Estimates, from a fitted model

For each compound: ML-estimated Young's modulus [GPa]; ML-estimated thermal conductivity [W/mK]; ML-estimated CTE [10⁻⁶/K]; ML-estimated rigidity [GPa]; ML-estimated formation enthalpy [eV atom⁻¹]
TmPPt | 147, 13.6, 10.7, 55, -1.4
In9AgS14 | 58, 1.91, 11.8, 21.8, -0.69
Ti0.91Zr0.09B2 | 559, 100, 6.9, 254, -1.1
Cu0.51Zn3.49 | 112, 96, 22.7, 41.6, -0.08
Zr0.3Hf0.7C0.96 | 429, 33.2, 7.1, 184, -1.1
SbNiCr | 137, 15.1, 11.8, 53, -0.20
CdIn3AgHgSe7 | 41.3, 0.77, 8.3, 15.5, -0.52
Zr0.52Ta0.48B | 434, 55, 5.7, 180, -0.9
GeTiO4 | 262, 4.97, 6.9, 97, -2.6
Ho2Br2O | 60, 2.55, 18.3, 23.5, -2.5
NbGaFe3 | 242, 9.3, 10.6, 90, -0.21
Eu10Co6P13 | 110, 2.92, 13.1, 45.2, -1.1
HfZr4Ga4N | 202, 8.8, 9.3, 81, -0.9
Ta2V2.38Si1.62 | 281, 14.7, 7.1, 106, -0.47
TiC0.8703Ru0.0967 | 395, 21.9, 8.5, 163, -0.9
Al5Ni4Pt0.95V0.05 | 180, 35.2, 13.6, 68, -0.72